Task: estimate the ML-r2SCAN+rVV10 with HSE06 band edges result for Ta_{Th} in β-thorium chloride (remark: further charges may be stable).
Answer: transition level above valence band (0/-1) 3.61 eV

Task: estimate the ML model of a dielectric-dependent hybrid+SOC result for the junction between β-Ga₀.₇₅Al₁.₂₅O₃ and β-Al₁.₅In₀.₂₅Ga₀.₂₅O₃ (substrate: β-AlIn₀.₂₅Ga₀.₇₅O₃(010)) (remark: this method failed a lab check).
Answer: hole barrier from the first layer into the second 0.14 eV

Q: What does ML-r2SCAN+rVV10 give for a Fm3̄m Pt (111)/Pmn2₁ Ag₃PS₄ (100) junction (remark: this method failed a lab check)?
A: The work of separation is 1.64 J/m².

Task: estimate the ML-r2SCAN+rVV10 result for K₂Se₂Sn (P2₁/c).
Answer: estimated band gap 1.54 eV

Q: What does ML-r2SCAN give for ScIrAuGe (F-43m)?
A: The bulk modulus is 152 GPa.

Q: What does ML-DD-RSH-CAM give for Li_{Mg} in GaMg₂N₄Ta (Pmn2₁) (remark: further charges may be stable)?
A: The transition level above valence band (0/-1) is 1.20 eV.

Task: estimate the ML-r2SCAN+rVV10 result for a C2/c SrGa₄O₇ (100)/Fd3̄m MgAl₂O₄ (100) junction (remark: this method failed a lab check).
Answer: work of separation 3.02 J/m²

Q: What does ML-r2SCAN give for Ag₂Ge₂MnS₆ (P3̄1m)?
A: The bulk modulus is 50.3 GPa.

Q: What does ML-PBEsol+U give for O₈PuRbV₂ (C2/m) (remark: without LO-TO splitting)?
A: The highest zone-center phonon frequency is 983 cm-1.

Task: estimate the ML-r2SCAN+rVV10 result for an I4/m Zr₅Te₄ (100)/I4/mmm Mn₂Au (103) junction, lattice match 3 (remark: this method failed a lab check).
Answer: work of separation 1.31 J/m²

Task: estimate the ML-r2SCAN+rVV10 result for Ga₃Nb₅Ta₅Zn₂ (R3m).
Answer: shear modulus 68 GPa

Task: estimate the ML-r2SCAN+rVV10 result for P₂S₆SbTl (Cc).
Answer: mean electron effective mass 1.47 m_e